Machine-learning estimates, not calculations

α-Al2O3 [No. 167], W_Al–Na_Al pair | ML-predicted HSE06 hybrid DFT | pairing energy (Na_Al (q = -2) + W_Al (q = +3) → (Na_Al–W_Al) (q = +1), positive if bound): 2.87 eV
monoclinic HfO2, Cr_i–Y_Hf pair | estimated HSE06 hybrid DFT | pairing energy (Y_Hf (q = -1) + Cr_i (q = 0) → (Y_Hf–Cr_i) (q = -1), positive if bound): 0.2 eV
wurtzite GaN [No. 186], Ni_Ga–Na_Ga pair | estimated HSE06 hybrid DFT | pairing energy (Na_Ga (q = -2) + Ni_Ga (q = -1) → (Na_Ga–Ni_Ga) (q = -3), positive if bound): -0.78 eV
4H-SiC, B_C–Au_Si pair | estimated HSE06 hybrid DFT | pairing energy (Au_Si (q = 0) + B_C (q = -1) → (Au_Si–B_C) (q = -1), positive if bound): 1.24 eV